| compound | method | remark | material density [g/cm^3] |
|---|---|---|---|
| a-Mo33Mg25Ta22N20 | ML-DFT (r2SCAN) | a learned potential made the glass | 8.43 |
| a-Al2O3-Ta2O5-Nb2O5 (molar ratio 84:12:4) | ML-r2SCAN+rVV10 | a learned potential made the glass | 4.17 |
| a-In40Sn10Te50 | ML-r2SCAN+rVV10 | a learned potential made the glass | 5.92 |
| amorphous Ge10Sb49Se41 | ML-r2SCAN+rVV10 | a learned potential made the glass | 5.42 |